Learned estimates of DFT results for possibly hypothetical materials (not simulated directly):

a-Ge0.53Ga0.34Al0.13 by an ML model of a learned potential => density ρ 4.65 g cm⁻³
a-Se0.4Te0.38Ga0.22 by an ML model of a learned potential => density ρ 5.03 g cm⁻³
a-Te0.45As0.44I0.06Ge0.05 by an ML model of a learned potential => density ρ 5.25 g cm⁻³
amorphous Si65Sr28La7 oxynitride with 11% N by an ML model of a learned potential => density ρ 3.37 g cm⁻³
amorphous magnesium silicon oxynitride (Si/(Mg+Si) = 0.31, N/(N+O) = 0.14) by an ML model of a learned potential => density ρ 2.84 g cm⁻³
a-As0.5Se0.21S0.17Ga0.12 by an ML model of a learned potential => density ρ 4.22 g cm⁻³
amorphous Si76Ta24 oxynitride with 14% N by an ML model of a learned potential => density ρ 3.57 g cm⁻³
a-Ge–Si–Te–S (5 at.% Ge, 4 at.% Si, 83 at.% Te and 8 at.% S) by an ML model of a learned potential => density ρ 5.33 g cm⁻³
amorphous Si91Co9 oxynitride with 40% N by an ML model of a learned potential => density ρ 2.74 g cm⁻³
amorphous Si88Sr12 oxynitride with 30% N by an ML model of a learned potential => density ρ 2.80 g cm⁻³
a-Si0.57Y0.24Ta0.19O1.98 by an ML model of a learned potential => density ρ 3.98 g cm⁻³
a-Se0.76Ge0.2Si0.04 by an ML model of a learned potential => density ρ 3.81 g cm⁻³
amorphous Si59Sr36Ti5 oxynitride with 9% N by an ML model of a learned potential => density ρ 3.28 g cm⁻³
amorphous silicon lanthanum oxynitride (La/(Si+La) = 0.24, N/(N+O) = 0.08) by an ML model of a learned potential => density ρ 3.36 g cm⁻³
amorphous silicon yttrium oxynitride (Y/(Si+Y) = 0.22, N/(N+O) = 0.34) by an ML model of a learned potential => density ρ 3.23 g cm⁻³
a-Si0.68Al0.2Ta0.12O1.96 by an ML model of a learned potential => density ρ 2.85 g cm⁻³
a-Mg0.7Si0.3O1.3 by an ML model of a learned potential => density ρ 2.81 g cm⁻³
a-As0.38Ge0.31Se0.31 by an ML model of a learned potential => density ρ 4.58 g cm⁻³
amorphous Al69Si31 oxynitride with 9% N by an ML model of a learned potential => density ρ 2.76 g cm⁻³
a-Mg0.48Al0.29Si0.23O1.38 by an ML model of a learned potential => density ρ 2.77 g cm⁻³
a-Te0.84As0.08Ge0.08 by an ML model of a learned potential => density ρ 5.59 g cm⁻³
amorphous silicon strontium oxynitride (Sr/(Si+Sr) = 0.13, N/(N+O) = 0.11) by an ML model of a learned potential => density ρ 2.63 g cm⁻³
amorphous As45Al32Ta23 oxynitride with 13% N by an ML model of a learned potential => density ρ 4.60 g cm⁻³
amorphous Ge26Sb19Te21Se34 by an ML model of a learned potential => density ρ 5.15 g cm⁻³